Estimates, from a fitted model

# ML-estimated elastic constant C11 [gigapascals]; ML-estimated Hill shear modulus [GPa]
BaNaCl3 = 49.2, 13.2
CaClO3 = 75, 20.2
Cd2Ge = 90, 25.9
MnNi2Si = 180, 49.0
Tm5Sb4 = 143, 36.9
F6K2Te = 38.8, 11.5
Zr1.03Se1.98S0.02 = 116, 23.7
Ba3MgO4 = 125, 37.4
H1.6F0.4 = 4.50, 2.58
NdSi2AsO8 = 212, 59
Ce0.9Pr0.1SF = 159, 45.9
Fe0.65Ni3.35 = 249, 83
AlCrH6 (R-3) = 80, 36.5
Rb2SeBr6 = 22.1, 7.7
LuPd2B2Sc = 234, 62
YbGa3 = 123, 40.3